According to ML-r²SCAN, Pt2Mg4LaBa (space group Amm2) has an atomisation energy per atom including spin-orbit effects of 3.53 eV per atom. According to ML-r²SCAN, V2Ti4TlO4N4 (space group R-3m) has an atomisation energy per atom including spin-orbit effects of 6.09 eV per atom. According to ML-r²SCAN, FeRh6Ag (space group P4/mmm) has an atomisation energy per atom including spin-orbit effects of 4.80 eV per atom. According to ML-r²SCAN, GaZnIr2Sr2 (space group Ibam) has an atomisation energy per atom including spin-orbit effects of 3.82 eV per atom. At the ML-r²SCAN level, Sn2Ni9Hf (space group P4/mmm) shows an atomisation energy per atom including spin-orbit effects of 4.69 eV per atom. According to ML-r²SCAN, InAu3Ba2 (space group Pmm2) has an atomisation energy per atom including spin-orbit effects of 3.57 eV per atom. According to ML-r²SCAN, YPtSi2 (space group Cmcm) has an atomisation energy per atom including spin-orbit effects of 5.70 eV per atom. According to ML-r²SCAN, AuMn2P (space group Pmm2) has an atomisation energy per atom including spin-orbit effects of 3.70 eV per atom. At the ML-r²SCAN level, Au8LaBaB2 (space group P6/mmm) shows an atomisation energy per atom including spin-orbit effects of 4.33 eV per atom. According to ML-r²SCAN, TaIn4Mg5 (space group P-43m) has an atomisation energy per atom including spin-orbit effects of 2.51 eV per atom. According to ML-r²SCAN, MnRbIO6 (space group P312) has an atomisation energy per atom including spin-orbit effects of 3.69 eV per atom. According to ML-r²SCAN, YInZn2 (space group Amm2) has an atomisation energy per atom including spin-orbit effects of 2.74 eV per atom. At the ML-r²SCAN level, RhCuTl2F6 (space group Fm-3m) shows an atomisation energy per atom including spin-orbit effects of 3.55 eV per atom. According to ML-r²SCAN, Al2Ni2PtIrZr2 (space group P-4m2) has an atomisation energy per atom including spin-orbit effects of 5.70 eV per atom. At the ML-r²SCAN level, Ba4Sr6Ge5Au15 (space group Amm2) shows an atomisation energy per atom including spin-orbit effects of 3.79 eV per atom. At the ML-r²SCAN level, HfCa4Ga3 (space group P4/mmm) shows an atomisation energy per atom including spin-orbit effects of 3.11 eV per atom.